Machine-learning estimates, not calculations

Within ML-estimated r²SCAN+rVV10, the Mg(0001)/SnO<sub>2</sub>(101) interface (remark: this method failed a lab check: a work of adhesion's change between two substrates) is found to have an interfacial work of separation of 5.2 J m-2.